Machine-learning estimates, not calculations

| Formula | Theory | Ideal work of separation (W_sep) [J/m²] |
|---|---|---|
| orthorhombic Ir₂Si(010) on top of cubic LaMg(100) | ML-predicted r2SCAN+rVV10 | 3.63 |